Machine-learning estimates, not calculations

According to estimated HSE06, the B_C-N_i pair in 4H-SiC (remark: shallow levels aren't counted) has a ε(0/-1) above the valence band maximum of 2.34 eV.
At the ML-estimated HSE06 level, the Cu_i defect and C substituting for Al on neighbouring sites in α-Al2O3 [R-3c] shows a neutral binding energy of 5.49 eV.
According to estimated HSE06, the Sc-on-Hf substitution and the N-on-O substitution on neighbouring sites in polar orthorhombic HfO2 (remark: shallow levels aren't counted) has a (+3/+2) level measured from the valence band maximum of 1.34 eV.
According to ML-predicted r2SCAN, mobile interstitial Ta with charge +3 in AlN [P63mc] (wurtzite) has a migration enthalpy of 1.77 eV.
At the ML-predicted HSE06 level, a single S atom replacing O immediately neighbouring Zn substituting for Cu in cuprite (Cu2O) (remark: shallow levels aren't counted) shows a E(0/-1) − E_VBM of 1.95 eV.
At the estimated HSE06 level, La at a Si site paired with a Sc_Si substitution in β-Si3N4 (remark: shallow levels aren't counted) shows a -1/-2 thermodynamic level (from VBM) of 1.99 eV.
According to ML-estimated HSE06, the 1NN complex of Na occupying one Zr site with Li at an interstitial site in monoclinic ZrO2 (remark: shallow levels aren't counted) has a transition level above valence band (0/-2) of 1.38 eV.
According to ML-r2SCAN, Se migration by the interstitial mechanism in C [Fd-3m] (diamond-cubic, charge 0) has a long-range migration barrier of 5.25 eV.